Estimates, from a fitted model

For each compound: ML-estimated mean atomic volume [Å^3]; ML-estimated formation enthalpy [eV/atom]; ML-estimated Debye temperature [kelvin]; ML-estimated melting temperature [kelvins]; ML-estimated room-temperature thermal conductivity [W/(m K)]
AsBi(TeO4)2 14.6 -1.3 270 1025 1.27
Fe0.5Co0.5Te0.5Se0.35S0.15 19.1 -0.29 220 1121 1.94
Ba₂.₁₂Sr₀.₈₈MgSb₂O₉ 14.2 -2.6 400 1875 1.78
Ba₂AuO 30 -1.7 160 1339 2.37
Cr₁.₈Ti₀.₂N₀.₉₁ (space group P6₃22, No. 182) 10.2 -0.56 640 2016 8.6
Sr₂Cr₀.₂Ga₀.₈O₃FeAs 15.6 -2.2 340 1701 2.46
NiBSb₃ 19.3 -0.09 270 1018 18.2
Sc₂SbPO₈ 11.3 -3.0 600 1971 7.4
Al4GeC4 (space group P63mc) 11.7 -0.15 730 1856 12.1
Ba3N0.94O0.04Dy0.8Yb0.2 (space group P63/mmc) 41 -0.56 110 939 0.68
SrTb2Te4 34 -1.7 180 1688 1.13
RbBGe₂Se₆ 27 -0.55 180 853 0.76
ZnSb₂ 30 -0.12 230 810 4.01
NdLuO₃ 14.2 -3.8 400 2515 2.43
LiMg(CO3)(OH) 9.5 -2.1 540 1027 2.78
Ca₃GeSe₄Cl₂ 26 -1.8 240 1180 1.04